| crystal | symmetry | theory | B$_{0}$ [GPa] |
|---|---|---|---|
| PdHf$_{3}$Se$_{8}$ | R$\bar{3}$m | ML-r2SCAN+rVV10 | 34.6 |
| In$_{3}$B$_{5}$Mo$_{2}$Pd$_{12}$ | Cmc2$_{1}$ | ML-r2SCAN meta-GGA | 178 |